README: all listed values are machine-learned estimates of what the stated method would give and should not be cited as calculations or measurements. Some random noise has been added.

Method: ML-estimated HSE06; property: association energy (energy released on pairing, with all species neutral); structure: substitutional O on the Se site and Mn at an interstitial site in adjacent positions in the zinc-blende ZnSe lattice; value: about 0.43 eV.
Evaluating the complex binding energy (sum of the two neutral formation energies minus that of the neutral pair) for Si3N4 (P63/m) with one Nb atom in place of a host Si atom sitting right next to one Sb atom in place of a host Si atom with ML-estimated HSE06 gives 1.0 eV.
We report the ML-estimated HSE06 defect-pair binding energy for the nearest-neighbour pair of a single Mn atom replacing Te and the As-on-Mo substitution in monolayer MoTe2 (remark: all defects neutral) as 1.42 eV.
For Sb substituting for N and interstitial Ag in adjacent positions in the GaN (P63mc) lattice, the complex binding energy (sum of the two neutral formation energies minus that of the neutral pair) expected from ML-estimated HSE06 is 0.79 eV.
In this work, the defect binding energy (pair and separate parts all uncharged, positive means bound) for one C atom in place of a host Mo atom and a single Co adatom in adjacent positions in the monolayer MoTe2 lattice at the ML-estimated HSE06 level is 2.69 eV.
Turning to a complex of one H atom in place of a host O atom and one Mo atom in an interstitial position at nearest-neighbour separation in LaAlO3 (R-3c), the ML-estimated HSE06 pair dissociation energy (energy needed to split the neutral pair into isolated neutral defects) amounts to 3.81 eV.
